# A fitted model's guesses for possibly hypothetical materials (not simulated directly)

formula	method	remark	Young's modulus [GPa]
HfO₂–La₂O₃–TiO₂ glass (57.3 mol% HfO₂, 27.4 mol% La₂O₃, 15.3 mol% TiO₂)	ML-r²SCAN+rVV10	a learned potential made the glass	107
Ta₂O₅–La₂O₃–Sc₂O₃ glass (48 mol% Ta₂O₅, 48 mol% La₂O₃, 4 mol% Sc₂O₃)	ML-r²SCAN+rVV10	a learned potential made the glass	87
amorphous Bi50Ga24Ta17Pb9 oxide	ML-r²SCAN+rVV10	a learned potential made the glass	55
Y₂O₃-SiO₂ glass (molar ratio 68.1:31.9)	ML-r²SCAN+rVV10	a learned potential made the glass	107
Ta₂O₅–TeO₂–Y₂O₃ glass (32 mol% Ta₂O₅, 63.9 mol% TeO₂, 4.1 mol% Y₂O₃)	ML-r²SCAN+rVV10	a learned potential made the glass	66
Te₇₇Sn₁₆Sb₇ glass	ML-r²SCAN+rVV10	a learned potential made the glass	22.2
ZrO₂–Ta₂O₅–SiO₂–Nb₂O₅ glass (70.6 mol% ZrO₂, 15.3 mol% Ta₂O₅, 11.8 mol% SiO₂, 2.4 mol% Nb₂O₅)	ML-r²SCAN+rVV10	a learned potential made the glass	115
amorphous Nb29Ga24Si47	ML-r²SCAN+rVV10	a learned potential made the glass	141
Sc₂O₃–TiO₂ glass (44.9 mol% Sc₂O₃, 55.1 mol% TiO₂)	ML-r²SCAN+rVV10	a learned potential made the glass	133
Se₃₇Ge₃₆As₂₇ glass	ML-r²SCAN+rVV10	a learned potential made the glass	30.5
S₈₁P₁₉ glass	ML-r²SCAN+rVV10	a learned potential made the glass	11.1
HfO₂–SnO₂–ZnO glass (53 mol% HfO₂, 39 mol% SnO₂, 8 mol% ZnO)	ML-r²SCAN+rVV10	a learned potential made the glass	136